Rough figures, taken from calculations and perturbed at random

* baddeleyite-type HfO2, F–Sc defect pair (F_{i}–Sc_{Hf}): approximate HSE (remark: Sc_Hf–F_i can rearrange into a lower defect; F_i can rearrange into a lower defect) binding energy (positive if they attract) (Sc_Hf(-1) + F_i(-1) → Sc_Hf–F_i(-2)) 0.13 eV